Estimated by a model fitted to DFT

compound; theory; remark; result
cubic Pd₃Sn(111) with a hexagonal ThNi₂(101̄0) overlayer; ML-predicted r²SCAN+rVV10; -; work of interfacial separation 3.19 J/m²
monoclinic BiVO₄(111̄) with a hexagonal ZrNi₃(101̄1) overlayer; ML-predicted r²SCAN+rVV10; this method failed a lab check: work of separation; work of interfacial separation 3.26 J/m²
TiN(001)/ScB₂(101̄1) stack; ML-predicted r²SCAN+rVV10; this method has passed no lab check, and failed one on pairs that react; work of separation (WoS) 2.06 J/m²
hexagonal Li₃As(101̄1) with a hexagonal WC(101̄0) overlayer; ML-predicted r²SCAN+rVV10; this method failed a lab check: work of separation; work of interfacial separation 1.45 J/m²
Pm-3m HfIr3(111) on C2/m CoGe(100); ML-predicted r²SCAN+rVV10; -; work of interfacial separation 3.98 J/m²
cubic Ag₂MoO₄(110) with an orthorhombic BaPd(010) overlayer; ML-predicted r²SCAN+rVV10; this method failed a lab check: work of separation; work of interfacial separation 1.95 J/m²
cubic NbC(100) with a rhombohedral Ti₂O₃(112̄0) overlayer; ML-predicted r²SCAN+rVV10; -; work of interfacial separation 1.22 J/m²
P63/mmc Ta4AlC3(0001) on Fdd2 PtF4(010); ML-predicted r²SCAN+rVV10; this method failed a lab check: work of separation; work of interfacial separation 5.73 J/m²
Fm-3m Al(111) on Fd-3m C(100); ML-predicted r²SCAN+rVV10; this method failed a lab check: work of separation; work of interfacial separation 3.22 J/m²
Pm-3m ScAl3(110) on R-3m Bi(0001); ML-predicted r²SCAN+rVV10; -; work of interfacial separation 1.01 J/m²
rhombohedral PtCoO₂(0001) with a cubic MgPd(110) overlayer; ML-predicted r²SCAN+rVV10; -; work of interfacial separation 4.58 J/m²
cubic Pt(111) with a hexagonal Pd₂Si(0001) overlayer; ML-predicted r²SCAN+rVV10; -; work of interfacial separation 3.69 J/m²
cubic PbSe(110) with a cubic LaRu₂(110) overlayer; ML-predicted r²SCAN+rVV10; this method failed a lab check: work of separation; work of interfacial separation 1.88 J/m²
Fd-3m Si(110) on Pnma LaGaO3(100); ML-predicted r²SCAN+rVV10; -; work of interfacial separation 2.02 J/m²
tetragonal CuBSe₂(101) with a hexagonal CaAgAs(101̄0) overlayer; ML-predicted r²SCAN+rVV10; -; work of interfacial separation 1.26 J/m²
orthorhombic Cu₂CdSiSe₄(010) with a hexagonal PtSn(101̄1) overlayer; ML-predicted r²SCAN+rVV10; this method failed a lab check: work of separation; work of interfacial separation 1.21 J/m²
tetragonal TlInTe₂(110) with a tetragonal Zr₂Si(101) overlayer; ML-predicted r²SCAN+rVV10; this method failed a lab check: work of separation; work of interfacial separation 1.82 J/m²
cubic Nb(110) with a cubic LaS(100) overlayer; ML-predicted r²SCAN+rVV10; -; work of interfacial separation 1.9 J/m²
orthorhombic YGe₃(010) with a hexagonal Co(101̄1) overlayer; ML-predicted r²SCAN+rVV10; -; work of interfacial separation 3.73 J/m²
hexagonal Mg(0001) with a tetragonal Pt₂Si(112) overlayer; ML-predicted r²SCAN+rVV10; -; work of interfacial separation 2.83 J/m²
trigonal SnS₂(0001) with a cubic Si(111) overlayer; ML-predicted r²SCAN+rVV10; -; work of interfacial separation 1.35 J/m²
monoclinic Nb₂O₅(100) with a cubic Co₃O₄(111) overlayer; ML-predicted r²SCAN+rVV10; -; work of interfacial separation 1.51 J/m²
tetragonal KInTe₂(211) with a tetragonal TaMoN(001) overlayer; ML-predicted r²SCAN+rVV10; this method failed a lab check: work of separation; work of interfacial separation 0.8 J/m²
Pt(001)/HfGeO₄(112) stack; ML-predicted r²SCAN+rVV10; this method failed a lab check: a work of adhesion's change between two substrates; work of separation (WoS) 1.69 J/m²
Ca(111)/C54-type TiSi₂(001) stack; ML-predicted r²SCAN+rVV10; this method has passed no lab check, and failed one on pairs that react; work of separation (WoS) 1.81 J/m²
P63/mmc Ti3AlC2(0001) on R-3m B6As(0001); ML-predicted r²SCAN+rVV10; this method failed a lab check: work of separation; work of interfacial separation 5.45 J/m²
Mg(0001)/HfN(110) stack; ML-predicted r²SCAN+rVV10; this method has passed no lab check, and failed one on pairs that react; work of separation (WoS) 2.22 J/m²
cubic HgPo(100) with a cubic HfMo₂(110) overlayer; ML-predicted r²SCAN+rVV10; -; work of interfacial separation 2.9 J/m²
tetragonal SrO₂(001) with a tetragonal ScVO₄(100) overlayer; ML-predicted r²SCAN+rVV10; -; work of interfacial separation 0.44 J/m²
Pm-3m ScAl3(100) on F-43m VFeSb(100); ML-predicted r²SCAN+rVV10; this method failed a lab check: work of separation; work of interfacial separation 3.21 J/m²
trigonal La₂O₃(011̄1) with a tetragonal NbIr(101) overlayer; ML-predicted r²SCAN+rVV10; this method failed a lab check: work of separation; work of interfacial separation 1.67 J/m²
tetragonal LaSF(001) with a cubic LiI(100) overlayer; ML-predicted r²SCAN+rVV10; -; work of interfacial separation 0.75 J/m²